{"formula": "ScSbSe3", "sg": "P21/m", "case": "Zr on Sc's site", "xc": "ML-r2SCAN+rVV10 with HSE06 band edges", "remark": "further charges may be stable", "(0/-1) charge transition level above the VBM [eV]": 0.99}
{"formula": "TiEu", "sg": "P4/nmm", "xc": "ML-r²SCAN", "estimated Eg [eV]": 0.00}
{"formula": "Na₂LiSnBr₆", "sg": "P1̄", "xc": "ML-HSE", "estimated Eg [eV]": 1.26}
{"formula": "Y2Hf2MgSi2C2", "sg": "C2/m", "case": "(131) surface", "xc": "ML-r²SCAN", "E_surf [J/m²]": 1.42}
{"formula": "C₁₅H₁₀Br₂O", "sg": "P1̄", "xc": "ML-r2SCAN+rVV10", "hole effective mass mp* [m0]": 6.9}
{"formula": "monolayer GaS on ZrSiTe", "xc": "ML-r2SCAN+rVV10 with HSE06 band edges", "remark": "this method failed a lab check", "electron injection barrier [eV]": 1.33}
{"formula": "Ti₁₂SnW₂O₃₂", "sg": "C2", "xc": "ML-DD-r2SCANH with spin-orbit coupling", "estimated Eg [eV]": 3.81}
{"formula": "EuSc₂Se₄", "sg": "Pnma", "case": "O replacing Se (OSe), Δμ at the growth limit of lowest defect ΔHf", "xc": "ML-r2SCAN with HSE06 band edges", "remark": "further charges may be stable", "ΔHf (EF = E_VBM + Eg/2) [eV]": 1.13}
{"formula": "Gd₂OS₂", "sg": "P2₁/c", "xc": "ML-r2SCAN and HSE06", "clamped-ion dielectric permittivity ε(∞)": 5.61}
{"formula": "C₁₃H₁₆N₄O₄S", "sg": "P1̄", "xc": "ML-HSE", "estimated Eg [eV]": 3.47}
{"formula": "crystalline HfMoC2 on amorphous Al2O3", "xc": "ML-r²SCAN", "remark": "a learned potential made the glass; this method failed a lab check", "gate electrode EWF [eV]": 3.92}
{"formula": "Mg₂NF", "sg": "I4₁/amd", "case": "Al replacing Mg (AlMg), Δμ at the growth limit of lowest defect ΔHf", "xc": "ML-r2SCAN with HSE06 band edges", "remark": "further charges may be stable", "ΔHf (EF = E_VBM + Eg/2) [eV]": 0.49}